Ni(100) contact to single-layer MoTe$_{2}$ by ML-r²SCAN+rVV10 -> rigid work of separation 1.54 J/m2
La2Mg8In2GaAs9 in R-3m by ML-r2SCAN -> effective mass (holes) 0.69 m0